Properties predicted by machine learning for materials that may not exist (not simulated directly).

## LaSi/Ge(111) interface
ML-r2SCAN meta-GGA results
interface energy: -0.30 J/m²

## ZrRuSi/c-BN(110) interface
ML-r2SCAN meta-GGA results
interface energy: 3.37 J/m²

## Ta2Ni/β-Ga2O3(100) interface
ML-r2SCAN meta-GGA results
interface energy: -0.66 J/m²

## HfRh/H-terminated diamond(001) interface
ML-r2SCAN meta-GGA results
interface energy: 1.79 J/m²